Compound	Space group	Case	Method	Remark	Result
SrAgDyF$_6$	#5	-	ML-r2SCAN	-	G 19.9 GPa
Pu$_3$PbI$_4$Cl$_6$	#120	-	ML-HSE06	-	predicted VBM–CBM gap 0.71 eV
PdSi	#62	(101) slab	ML-RPBE	-	S adsorption energy (RPBE) -0.82 eV
non-crystalline Al$_{0.7}$Mg$_{0.24}$K$_{0.06}$O$_{1.32}$	-	-	ML-r2SCAN	a learned potential made the glass	low-frequency dielectric constant 8.3